Calculated results with some random noise added

monoclinic ZrO2 [P21/c], substitutional Ta on the Zr site immediately neighbouring the Zr monovacancy by approximate HSE06 (remark: the host may rearrange around Ta_Zr–v_Zr(0); the host may rearrange around v_Zr(0); v_Zr can rearrange into a lower defect) -> charge-neutral pair binding energy 2.99 eV